Predictions of a model fitted to DFT for known or invented materials (not calculations).

| compound | symmetry | method | predicted energy band gap [eV] |
|---|---|---|---|
| Cs2AgVSe4 | Fddd | ML-r2SCAN+rVV10 | 1.31 |
| orthorhombic Ga<sub>2</sub>Nb<sub>3</sub>Ti | Cmmm, orthorhombic | ML-r²SCAN | 0.00 |
| orthorhombic Co<sub>3</sub>CdZr<sub>4</sub>HfY<sub>2</sub>Ge<sub>4</sub> | Pbam, orthorhombic | ML-r²SCAN | 0.00 |
| tetragonal SnCuSeF | P4/nmm, tetragonal | ML-r2SCAN0 | 2.13 |